Calculated results with some random noise added

crystal & space group & system & functional & remark & result \\
\hline
C & Fd-3m & Si on C's site next to interstitial H & approximate HSE & - & association energy for (Si_{C}–H_{i})^-1 formed from Si_{C}^0 + H_{i}^-1 (> 0 is attractive) 0.01 eV \\
bulk 2H-S2W & - & In_{i} diffusion, charge state +1 & approximate r²SCAN & r2SCAN's barrier changed by -0.28 eV from the smaller supercell to the larger, so it may not be converged in the cell's size & migration energy barrier Em parallel to the (0 0 1) plane 1.86 eV \\